Read every value below as a machine-learned estimate of what the stated method would give, not as a calculation or measurement. Some random noise has been added.

According to estimated r2SCAN, the interface segregation energy (lowest-energy interface site minus semiconductor bulk site) for the europium/silicon (100) interface with substitutional phosphorus on the Si site (remark: an idealized interface) equals -1.45 eV.
Evaluating the segregation energy per atom (most stable interface position minus a position inside the semiconductor) for boron substituting for Si at the SiGe (100) face beneath a layer of Nb0.9Ti0.1O2.45 (remark: an idealized interface; a learned potential made the glass) with estimated r2SCAN gives -0.3 eV.
According to estimated r2SCAN, the interface segregation energy (lowest-energy interface site minus semiconductor bulk site) for substitutional nitrogen placed at the Rh2Ge (Co2Si type)-on-SiGe (100) interface (remark: an idealized interface) equals -1.7 eV.
With exchange and correlation described by estimated r2SCAN, the segregation energy (dopant energy at the best interface site minus that inside the semiconductor) for the Ti_i defect at an interface site in the TiZrO4/germanium (100) stack (remark: an idealized interface; a learned potential made the glass) is -4.9 eV.
Turning to an interface between alpha-FeSi2 (tetragonal) and SiGe (100) containing hydrogen at an interstitial site (remark: an idealized interface), the estimated r2SCAN segregation energy amounts to -1.6 eV.
The estimated r2SCAN number for the energy of segregation (dopant at the optimal interface site minus dopant in the semiconductor) of the Bi_Si substitutional defect placed at the sodium-on-silicon (100) interface (remark: an idealized interface) is -2.58 eV.
Applied to aluminum on the Si sublattice in the interfacial region of gallium/silicon (111) (remark: an idealized interface), estimated r2SCAN gives the minimum segregation energy (interface minus semiconductor interior, at the most favourable site) as -0.40 eV.
Method: estimated r2SCAN; property: segregation energy per atom (most stable interface position minus a position inside the semiconductor); structure: the lanthanum oxide/germanium (100) heterointerface hosting palladium at an interstitial site (remark: an idealized interface; a learned potential made the glass); value: -0.67 eV.
Within the estimated r2SCAN approximation, the segregation energy per atom (most stable interface position minus a position inside the semiconductor) for the hafnium interstitial at the interface of niobium digermanide on silicon (110) (remark: an idealized interface) takes the value -2.9 eV.
Applied to an interstitial silver atom at the junction of niobium pentoxide and silicon (100) (remark: an idealized interface; a learned potential made the glass), estimated r2SCAN gives the segregation energy (negative when the best interface site is more stable than a site inside the semiconductor) as -2.2 eV.
Property: interface segregation energy (lowest-energy interface site minus semiconductor bulk site); system: a single zinc interstitial at the interface of silicon (111) with an overlayer of Gd5Si3 (remark: an idealized interface); estimated r2SCAN value: about -2.62 eV.
Using estimated r2SCAN, we find that the interface segregation energy (lowest-energy interface site minus semiconductor bulk site) for the Au_i defect located at the SiGe (100)/yttrium monoselenide (relaxed from COD 1538958) boundary (remark: an idealized interface) is -2.4 eV.
